{"compound": "Ti8CP6", "space_group": "Fm-3m", "method": "ML-r2SCAN, quasi-harmonic to first order", "mean linear thermal expansion coefficient at 300 K from r2SCAN [×10⁻⁶ K⁻¹]": 8.1}
{"compound": "orthorhombic Ag6MgCa", "space_group": "Pmm2", "method": "ML-r2SCAN, quasi-harmonic to first order", "mean linear thermal expansion coefficient at 300 K from r2SCAN [×10⁻⁶ K⁻¹]": 21.0}
{"compound": "orthorhombic Mn2SrS4", "space_group": "Fdd2", "method": "ML-r2SCAN", "average linear thermal expansion coefficient at 300 K [×10⁻⁶ K⁻¹]": 12.8}
{"compound": "orthorhombic NiHf4C2", "space_group": "Cmcm", "method": "ML-r2SCAN, quasi-harmonic to first order", "mean linear thermal expansion coefficient at 300 K from r2SCAN [×10⁻⁶ K⁻¹]": 6.4}
{"compound": "CaMgCu2Ge2", "space_group": "P-3m1", "method": "ML-r2SCAN, quasi-harmonic to first order", "mean linear thermal expansion coefficient at 300 K from r2SCAN [×10⁻⁶ K⁻¹]": 17.4}
{"compound": "tetragonal Ni7Ge10Ir3", "space_group": "P4/mmm", "method": "ML-r2SCAN", "average linear thermal expansion coefficient at 300 K [×10⁻⁶ K⁻¹]": 11.5}
{"compound": "monoclinic BiLi5O5", "space_group": "C2/m", "method": "ML-r2SCAN+U", "average linear thermal expansion coefficient at 300 K [×10⁻⁶ K⁻¹]": 19.4}
{"compound": "cubic magnesium orthosilicate", "space_group": "P-43m", "method": "ML-r2SCAN, quasi-harmonic to first order", "mean linear thermal expansion coefficient at 300 K from r2SCAN [×10⁻⁶ K⁻¹]": 2.2}
{"compound": "monoclinic BaW2O12P2", "space_group": "P2_1/c", "method": "ML-r2SCAN, quasi-harmonic to first order", "mean linear thermal expansion coefficient at 300 K from r2SCAN [×10⁻⁶ K⁻¹]": 10.0}
{"compound": "cubic Cu3Ti3N", "space_group": "Fd-3m", "method": "ML-r2SCAN, quasi-harmonic to first order", "mean linear thermal expansion coefficient at 300 K from r2SCAN [×10⁻⁶ K⁻¹]": 9.5}
{"compound": "orthorhombic thorium monosilicide", "space_group": "Cmcm", "method": "ML-r2SCAN, quasi-harmonic to first order", "mean linear thermal expansion coefficient at 300 K from r2SCAN [×10⁻⁶ K⁻¹]": 8.6}
{"compound": "rhombohedral Ag5Al4Zr2La2", "space_group": "R-3m", "method": "ML-r2SCAN, quasi-harmonic to first order", "mean linear thermal expansion coefficient at 300 K from r2SCAN [×10⁻⁶ K⁻¹]": 12.5}
{"compound": "Ba31ZnS32", "space_group": "Pm-3m", "method": "ML-r2SCAN", "average linear thermal expansion coefficient at 300 K [×10⁻⁶ K⁻¹]": 14.5}
{"compound": "triclinic NbZrFeCaO7", "space_group": "P-1", "method": "ML-r2SCAN", "average linear thermal expansion coefficient at 300 K [×10⁻⁶ K⁻¹]": 8.1}
{"compound": "hexagonal Hf2CSe", "space_group": "P6_3/mmc", "method": "ML-r2SCAN", "average linear thermal expansion coefficient at 300 K [×10⁻⁶ K⁻¹]": 7.0}
{"compound": "orthorhombic InZn3Hf8N4", "space_group": "Pmmn", "method": "ML-r2SCAN", "average linear thermal expansion coefficient at 300 K [×10⁻⁶ K⁻¹]": 8.1}
{"compound": "hexagonal AuPt15", "space_group": "P6_3/mcm", "method": "ML-r2SCAN", "average linear thermal expansion coefficient at 300 K [×10⁻⁶ K⁻¹]": 9.7}
{"compound": "cubic ZnCu2Ga", "space_group": "Fm-3m", "method": "ML-r2SCAN, quasi-harmonic to first order", "mean linear thermal expansion coefficient at 300 K from r2SCAN [×10⁻⁶ K⁻¹]": 21.3}
{"compound": "tetragonal thorium nitride iodide", "space_group": "P4/nmm", "method": "ML-r2SCAN", "average linear thermal expansion coefficient at 300 K [×10⁻⁶ K⁻¹]": 14.3}
{"compound": "monoclinic Sc7Al2B14Rh7O45", "space_group": "Cm", "method": "ML-r2SCAN, quasi-harmonic to first order", "mean linear thermal expansion coefficient at 300 K from r2SCAN [×10⁻⁶ K⁻¹]": 3.7}
{"compound": "tetragonal ThZnAg2S4", "space_group": "I-4", "method": "ML-r2SCAN", "average linear thermal expansion coefficient at 300 K [×10⁻⁶ K⁻¹]": 7.2}
{"compound": "tetragonal Sc4GeCAs", "space_group": "I4mm", "method": "ML-r2SCAN, quasi-harmonic to first order", "mean linear thermal expansion coefficient at 300 K from r2SCAN [×10⁻⁶ K⁻¹]": 10.7}
{"compound": "Mg8MnNb8Si4B", "space_group": "P-62m", "method": "ML-r2SCAN", "average linear thermal expansion coefficient at 300 K [×10⁻⁶ K⁻¹]": 9.8}
{"compound": "monoclinic tantala", "space_group": "C2/c", "method": "ML-r2SCAN", "average linear thermal expansion coefficient at 300 K [×10⁻⁶ K⁻¹]": 3.2}
{"compound": "Be2Al6O11", "space_group": "P-1", "method": "ML-r2SCAN, quasi-harmonic to first order", "mean linear thermal expansion coefficient at 300 K from r2SCAN [×10⁻⁶ K⁻¹]": 5.7}
{"compound": "triclinic Al5In3Cu3Te12RuAu3", "space_group": "P-1", "method": "ML-r2SCAN, quasi-harmonic to first order", "mean linear thermal expansion coefficient at 300 K from r2SCAN [×10⁻⁶ K⁻¹]": 8.9}
{"compound": "orthorhombic CoBeGe2P2", "space_group": "Pmmm", "method": "ML-r2SCAN", "average linear thermal expansion coefficient at 300 K [×10⁻⁶ K⁻¹]": 7.8}
{"compound": "cubic Al7Cu16Ba6", "space_group": "Fm-3m", "method": "ML-r2SCAN, quasi-harmonic to first order", "mean linear thermal expansion coefficient at 300 K from r2SCAN [×10⁻⁶ K⁻¹]": 18.2}
{"compound": "hexagonal Cr3V2Ge", "space_group": "P6_3/mmc", "method": "ML-r2SCAN, quasi-harmonic to first order", "mean linear thermal expansion coefficient at 300 K from r2SCAN [×10⁻⁶ K⁻¹]": 7.7}
{"compound": "zinc blende beryllia", "method": "ML-r2SCAN", "average linear thermal expansion coefficient at 300 K [×10⁻⁶ K⁻¹]": 4.8}
{"compound": "tetragonal V7Al3Nb", "space_group": "P-4", "method": "ML-r2SCAN, quasi-harmonic to first order", "mean linear thermal expansion coefficient at 300 K from r2SCAN [×10⁻⁶ K⁻¹]": 8.0}
{"compound": "rhombohedral Ga2V2AlNb4C3", "space_group": "R3m", "method": "ML-r2SCAN", "average linear thermal expansion coefficient at 300 K [×10⁻⁶ K⁻¹]": 7.0}